Neural-network predictions for possibly hypothetical materials

ZnCdSe (Zn content 68.75%)/ZnSeTe (Te content 31.25%) heterojunction (substrate: Zn0.75Cd0.25Se(001)); ML-HSE06 + spin-orbit coupling (remark: this method failed a lab check); conduction band offset of ZnSe0.6875Te0.3125 with respect to Zn0.6875Cd0.3125Se: 0.41 eV
GaAsSb (Sb content 62.5%)/In0.3125Al0.6875As0.125P0.875 heterojunction (substrate: In0.125Al0.875As(001)); ML-HSE06 + spin-orbit coupling (remark: this method failed a lab check); conduction band offset of In0.3125Al0.6875As0.125P0.875 with respect to GaAs0.375Sb0.625: -0.18 eV